Machine-learning estimates, not calculations

estimated r²SCAN+rVV10 predicts that P63/mmc Ru(10-10) on P-3m1 Sc2C(01-11) has a work of separation of 3.8 J/m². estimated r²SCAN+rVV10 gives tetragonal ScVO4(101) deposited on orthorhombic TlI(111) a work of separation of 0.6 J/m². estimated r²SCAN+rVV10 gives tetragonal MoO2(100) deposited on hexagonal Pd2Ge(10-10) a work of separation of 1.1 J/m². estimated r²SCAN+rVV10 gives orthorhombic CaB2O4(001) deposited on hexagonal ZnS(10-10) [4H polytype] a work of separation of 0.4 J/m². estimated r²SCAN+rVV10 gives Fm-3m Be2C(111) on P42/nmc HfO2(001) a work of separation of 1.3 J/m². estimated r²SCAN+rVV10 predicts that orthorhombic LaYO3(100) deposited on monoclinic As2S3(010) has a work of separation of 0.6 J/m². estimated r²SCAN+rVV10 gives cubic YSe(100) deposited on hexagonal SrP(10-10) (remark: this method failed a lab check: work of separation) a work of separation of 1.1 J/m². estimated r²SCAN+rVV10 predicts that orthorhombic NiSi(011) deposited on tetragonal TiAl(001) has a work of separation of 4.5 J/m². estimated r²SCAN+rVV10 predicts that cubic NaF(100) deposited on tetragonal K2MgH4(001) has a work of separation of 0.3 J/m². estimated r²SCAN+rVV10 predicts that MoN(10−11) covered by Ni(001) (remark: this method has passed no lab check, and failed one on pairs that react) has a work of separation of 3.8 J/m². estimated r²SCAN+rVV10 predicts that cubic YMg(111) deposited on cubic LiBr(100) (remark: this method failed a lab check: work of separation) has a work of separation of 0.5 J/m². estimated r²SCAN+rVV10 predicts that P4/mmm TiAl(101) on R-3m As(0001) has a work of separation of 1.5 J/m². estimated r²SCAN+rVV10 gives tetragonal Cr5B3(112) deposited on hexagonal Sm(0001) a work of separation of 3.7 J/m². estimated r²SCAN+rVV10 gives tetragonal ZrSiS(001) deposited on cubic YAg(111) a work of separation of 1.5 J/m². estimated r²SCAN+rVV10 predicts that orthorhombic MoO3(100) deposited on cubic BN(110) has a work of separation of 0.9 J/m². estimated r²SCAN+rVV10 predicts that Fd-3m Ge(100) on Pm-3m CsPbCl3(100) has a work of separation of 0.4 J/m². estimated r²SCAN+rVV10 gives AgMg(110) on TiO2(100) (rutile structure) (remark: this method failed a lab check: a work of adhesion's change between two substrates) a work of separation of 1.2 J/m². estimated r²SCAN+rVV10 predicts that cubic Pt(100) deposited on orthorhombic CaSO4(001) (remark: this method failed a lab check: work of separation) has a work of separation of 0.5 J/m². estimated r²SCAN+rVV10 predicts that cubic GaAs(100) deposited on tetragonal SrTiN2(001) has a work of separation of 1.3 J/m². estimated r²SCAN+rVV10 predicts that cubic SrTl(110) deposited on tetragonal CuGaSe2(103) (remark: this method failed a lab check: work of separation) has a work of separation of 1.4 J/m². estimated r²SCAN+rVV10 predicts that hexagonal TiB2(10-12) deposited on SiO2(001) [I-42d] (remark: this method failed a lab check: work of separation) has a work of separation of 2.5 J/m². estimated r²SCAN+rVV10 predicts that orthorhombic CuTe(001) deposited on orthorhombic CuSe2(010) has a work of separation of 0.3 J/m². estimated r²SCAN+rVV10 gives rhombohedral Sr2NBr(10-14) deposited on cubic ZnTe(110) a work of separation of 0.7 J/m². estimated r²SCAN+rVV10 gives rhombohedral Ni3S2(10-11) deposited on cubic PbS(110) (remark: this method failed a lab check: work of separation) a work of separation of 1 J/m². estimated r²SCAN+rVV10 predicts that TaB(101) covered by Ga(010) (remark: this method has passed no lab check, and failed one on pairs that react) has a work of separation of 2.9 J/m². estimated r²SCAN+rVV10 gives Y(0001) on YAlO3(001) (orthorhombic perovskite structure) (remark: this method failed a lab check: a work of adhesion's change between two substrates) a work of separation of 2.1 J/m². estimated r²SCAN+rVV10 predicts that cubic TiW(110) [bcc (110)] deposited on tetragonal ZnSnSb2(101) (remark: this method failed a lab check: work of separation) has a work of separation of 2.4 J/m². estimated r²SCAN+rVV10 predicts that cubic NdTe(100) deposited on cubic YMg(111) has a work of separation of 1.3 J/m². estimated r²SCAN+rVV10 predicts that orthorhombic NaAlF4(010) deposited on rhombohedral BaSiF6(10-10) has a work of separation of 0.3 J/m². estimated r²SCAN+rVV10 predicts that Pm-3m LaPd3(100) on P63/mmc MoTe2(0001) (remark: this method failed a lab check: work of separation) has a work of separation of 1.3 J/m². estimated r²SCAN+rVV10 predicts that orthorhombic SrCaSn(100) deposited on monoclinic LiTa3O8(110) has a work of separation of 1.2 J/m². estimated r²SCAN+rVV10 gives Pnma BaI2(001) on P4mm BaTiO3(210) a work of separation of 1 J/m².